# Approximate values from a learned model for materials that may not exist (not first-principles results)

| crystal | symmetry | method | rigidity modulus [GPa] |
|---|---|---|---|
| tetragonal Ce2Co5C3 | P4/mbm | ML-r²SCAN | 70 |
| monoclinic SrAcMnSbO6 | P21 | ML-r²SCAN | 62 |
| trigonal AgMgGaF6 | P-31c | ML-r²SCAN | 19.1 |
| tetragonal YSc3Cu8 | P4/nmm | ML-r²SCAN | 40.0 |
| orthorhombic BaLa2ZrN4 | Cmcm | ML-r²SCAN | 39.8 |
| CaNi2Pd3Au6 | P6/mmm | ML-r²SCAN | 40.9 |
| CaLa2Rh4As3 | P-4m2 | ML-r²SCAN | 39.6 |
| tetragonal La6Be3Co4Ge3C2 | P4/mmm | ML-r2SCAN+rVV10 | 43.4 |
| tetragonal Zr6Ga9C8N4 | P4/nmm | ML-r²SCAN | 129 |
| rhombohedral LaFe2ScO6 | R3 | ML-r2SCAN+U | 73 |
| triclinic Na2Pa2Sn2Pb4O17 | P-1 | ML-r²SCAN | 57 |
| GeTaO4 | C2/c | ML-r²SCAN | 71 |
| orthorhombic Y2H11C19F7 | Ccce | ML-r2SCAN+rVV10 | 32.9 |
| MgPdSi | Pnma | ML-r²SCAN | 38.9 |
| triclinic Mn3Se2S2 | P-1 | ML-r²SCAN | 27.4 |
| triclinic CaLaGeTiO6 | P1 | ML-r2SCAN+U | 79 |